According to ML-r²SCAN+U, Y3AgO6 in R-3 has an atomic volume of 14.2 Å³ per atom.
According to ML-r2SCAN, Ba4MgO5 in Ama2 has an atomic volume of 19.3 Å³ per atom.
According to ML-r2SCAN, Ta2Si5 in P-62m has an atomic volume of 15.3 Å³ per atom.
According to ML-r2SCAN, Fe5Co8SiN7 in P-62m has an atomic volume of 9.46 Å³ per atom.
At the ML-r2SCAN level, Sc2AuSi3 in Fmmm shows an atomic volume of 17.7 Å³ per atom.
According to ML-r2SCAN, CrCoRuAl in F-43m has an atomic volume of 12.5 Å³ per atom.
At the ML-HSEsol level, Mg16Cd7SnS8Se16 in Pm shows an atomic volume of 25.6 Å³ per atom.
At the ML-r2SCAN level, HfCo2P2 in P-3m1 shows an atomic volume of 13.4 Å³ per atom.
According to ML-PBEsol, MgHf5C6 in C2/m has an atomic volume of 12.1 Å³ per atom.
According to ML-r2SCAN, MgAl14WN16 in Cm has an atomic volume of 10.5 Å³ per atom.
At the ML-HSEsol level, Na2In2P7As in P21/m shows an atomic volume of 22.7 Å³ per atom.
According to ML-r²SCAN+U+rVV10, KInGe2O6 in C2/c has an atomic volume of 13.3 Å³ per atom.